Compound; Symmetry; Case; Functional; Remark; Result
Cu₂Si₂As₃P; C2; -; ML-DFT-r2SCAN; -; bulk modulus 87 GPa
Ir₂B(001); I4/mcm; -; ML-DFT-r2SCAN; -; work function 5.46 eV
Zr₁₃Al₄SbCN₁₆; I4mm; -; ML-DFT-r2SCAN; -; phonon-limited resistivity at 300 K 32.8 μΩ cm
Y3RhSe2; Immm; -; ML-DFT-r2SCAN; -; plasma frequency 2.84 eV
Ir (110)/monolayer SnS; -; -; ML-r2SCAN+rVV10; -; unrelaxed work of separation 3.60 J/m²
In2Se2S; I41md; S vacancy; ML-DFT-HSE06; further charges may be stable; transition level above valence band (0/-1) 2.21 eV
Pa₂MgAs₃(101̄1); P6̄m2; -; ML-RPBE; -; adsorption energy of O by RPBE -2.36 eV
Be₁₂H₄₂Cl₁₄B₆Pb; P1̄; -; ML-r2SCAN+rVV10; -; estimated band gap 4.95 eV
Ni₂ZrGe(130); P2₁/c; -; ML-DFT-r2SCAN; -; work function 4.19 eV
walstromite (BaCa₂Si₃O₉); -; neutral oxygen-site vacancy (V_{O}), O-rich; ML-DFT-r2SCAN; -; formation energy 5.68 eV
TlAsS₃(100); P4₂/mnm; from the bulk band edges; ML-DFT-HSE06; -; ionization energy 6.34 eV
Ga₃S₄; C2/m; -; ML-DFT-r2SCAN; -; formation energy -0.73 eV per atom